Estimates for ideal, clean interfaces

ML-predicted r2SCAN+rVV10 gives I4<sub>1</sub>/amd MoB(001) on a P-43m Cu<sub>3</sub>NbS<sub>4</sub>(100) substrate (remark: this method failed a lab check: work of separation) a W<sub>sep</sub> of 1.09 J m-2. ML-predicted r2SCAN+rVV10 predicts that I-42m Cu<sub>2</sub>CdSiTe<sub>4</sub>(001) on an I-42m Cu<sub>2</sub>HgSiTe<sub>4</sub>(001) substrate has a W<sub>sep</sub> of 0.57 J m-2. ML-predicted r2SCAN+rVV10 predicts that Cmcm ZrSi<sub>2</sub>(021) on an Ibam Ba<sub>2</sub>ZnBi<sub>2</sub>(011) substrate (remark: this method failed a lab check: work of separation) has a W<sub>sep</sub> of 1.28 J m-2. ML-predicted r2SCAN+rVV10 predicts that P41212 TeO2(110) on Im-3 IrAs3(110) has a W<sub>sep</sub> of 1.14 J m-2.